A machine-learned model estimated all of the following values to approximate the stated functional; they are not calculations or measurements. Some random noise has been added.

The estimated HSE06 result for the binding energy (neutral pair relative to its separate neutral parts, positive if bound) of Si with substitutional Fe on the Si site sitting right next to one Li atom in an interstitial position is about 1.40 eV.
In this work, the neutral-pair binding energy (positive when the pair is more stable than its separate neutral parts) for Bi at a site normally held by Ga next to an extra Pt atom between lattice sites in zinc-blende GaAs at the estimated HSE06 level is about 0.71 eV.
Within the estimated HSE06 approximation, the neutral-pair binding energy (positive when the pair is more stable than its separate neutral parts) for an interstitial C atom adjacent to substitutional Zr on the Sr site in tetragonal SrTiO3 takes the value 3.5 eV.
This section concerns the amorphous Si0.6Ca0.4O1.16N0.29/SiGe(001) heterointerface hosting the Au_i defect (remark: an idealized interface; a learned potential made the glass), whose solute segregation energy (energy with the dopant at its preferred interface site less that with it in the semiconductor) in estimated r2SCAN is -0.94 eV.
The full dissociation energy (cost of separating the cluster into a vacancy and individual dopants, all neutral) obtained with estimated HSE06 for a vacancy whose nearest neighbours include two As and one B in Si is about 4.3 eV.
Next is SiGe containing the Se-on-Ge substitution and one Ga atom in place of a host Si atom as nearest neighbours, where estimated HSE06 puts the pair dissociation energy (energy needed to split the neutral pair into isolated neutral defects) at about 1.80 eV.
With exchange and correlation described by estimated HSE06, the pair binding energy (energy of the isolated neutral defects minus that of the neutral pair) for the nearest-neighbour pair of substitutional vanadium on the Si site and substitutional B in Si is about 1.7 eV.
If estimated HSE06 is used for the defect in Si (Fd-3m) made by adding an extra Cu atom between lattice sites to a vacancy whose nearest neighbours include three Sb, the resulting attachment energy (one extra neutral interstitial joining a neutral cluster, positive if bound) is 3.0 eV.
Here the pair binding energy (energy of the isolated neutral defects minus that of the neutral pair) for the Mg_Ge substitutional defect adjacent to Sr on the Si sublattice in SiGe (F-43m) is given by estimated HSE06 as 2.7 eV.
